Estimates for ideal, clean interfaces

surrogate r²SCAN+rVV10 run on Cr(110)/Cu(111) stack finished: interface separation energy = 3.59 J m⁻²
surrogate r²SCAN+rVV10 run on Pm-3m ErMg(100) on I41/a CaZnF4(001) (remark: this method failed a lab check: work of separation) finished: interface separation energy = 2.85 J m⁻²
surrogate r²SCAN+rVV10 run on Ni2Si(101)/YGa2(10-11) stack finished: interface separation energy = 2.94 J m⁻²
surrogate r²SCAN+rVV10 run on P63mc CdS(10-10) on P-3m1 Nd2O2S(0001) finished: interface separation energy = 0.91 J m⁻²
surrogate r²SCAN+rVV10 run on Ti(10-11)/Na2PtO2(011) stack (remark: this method failed a lab check: work of separation) finished: interface separation energy = 1.51 J m⁻²
surrogate r²SCAN+rVV10 run on Fd-3m ZrW2(100) on F-43m ZnS(100) (remark: this method failed a lab check: work of separation) finished: interface separation energy = 3.64 J m⁻²
surrogate r²SCAN+rVV10 run on Rb2HgO2(101)/ZnSb(001) stack finished: interface separation energy = 0.26 J m⁻²
surrogate r²SCAN+rVV10 run on Pd3S(001)/HoHg(110) stack finished: interface separation energy = 3.37 J m⁻²
surrogate r²SCAN+rVV10 run on Ru(0001)/TaN-ended Ta2N(−12−11) (ε-Fe2N type) stack (remark: this method has passed no lab check, and failed one on pairs that react) finished: work of interfacial separation per unit area = 5.04 J m⁻²
surrogate r²SCAN+rVV10 run on Sb2Te3(0001)/Rb2PbCl6(111) stack finished: interface separation energy = 0.27 J m⁻²
surrogate r²SCAN+rVV10 run on Pnma IrGe(001) on P-4m2 AlInP2(001) [zincblende (100)] (remark: this method failed a lab check: work of separation) finished: interface separation energy = 1.86 J m⁻²
surrogate r²SCAN+rVV10 run on Zr2Si(101)/LaPd3(100) stack finished: interface separation energy = 3.88 J m⁻²
surrogate r²SCAN+rVV10 run on Zr(0001)/Ti-ended Ti3SiC2(0001) (312 MAX type) stack (remark: this method has passed no lab check, and failed one on pairs that react) finished: work of interfacial separation per unit area = 3.93 J m⁻²
surrogate r²SCAN+rVV10 run on Fd-3m LaRu2(111) on P4/mmm CoPt(101) finished: interface separation energy = 3.38 J m⁻²
surrogate r²SCAN+rVV10 run on Cr(111)/InBi(001) stack finished: interface separation energy = 2.07 J m⁻²
surrogate r²SCAN+rVV10 run on MgO(100)/Cu2HgSiTe4(001) stack finished: interface separation energy = 0.52 J m⁻²
surrogate r²SCAN+rVV10 run on CuPN2(101)/BaO(100) stack finished: interface separation energy = 1.58 J m⁻²
surrogate r²SCAN+rVV10 run on Fm-3m CoSi2(110) on I4/mcm Pt3Ge(101) finished: interface separation energy = 3.46 J m⁻²
surrogate r²SCAN+rVV10 run on BaCO3(001)/Sm2O2S(0001) stack finished: interface separation energy = 0.36 J m⁻²
surrogate r²SCAN+rVV10 run on MnSb(10-10)/BaMoO4(001) stack (remark: this method failed a lab check: work of separation) finished: interface separation energy = 0.36 J m⁻²
surrogate r²SCAN+rVV10 run on HfGe2(021)/CuBr(110) stack (remark: this method failed a lab check: work of separation) finished: interface separation energy = 0.73 J m⁻²
surrogate r²SCAN+rVV10 run on TbHg(110)/Rh(111) stack finished: interface separation energy = 3.73 J m⁻²
surrogate r²SCAN+rVV10 run on Fd-3m LaNi2(100) on Fm-3m ScB12(110) finished: interface separation energy = 3.76 J m⁻²
surrogate r²SCAN+rVV10 run on Imm2 SrSi6N8(110) on Pa-3 ZnSe2(110) finished: interface separation energy = 1.69 J m⁻²